Machine-learning estimates, not calculations

| Compound | Functional | Remark | Ideal work of separation [J/m²] |
|---|---|---|---|
| P-6m2 MoP(10-10) on I4/mmm PbF4(001) | estimated r2SCAN+rVV10 | this method failed a lab check: work of separation | 1.8 |